# Neural-network predictions for possibly hypothetical materials (not calculations)

| Crystal | Symmetry | Case | Theory | WF [eV] |
|---|---|---|---|---|
| Sc4HfAu5 | P4/mmm | (110) surface | ML-r²SCAN | 3.73 |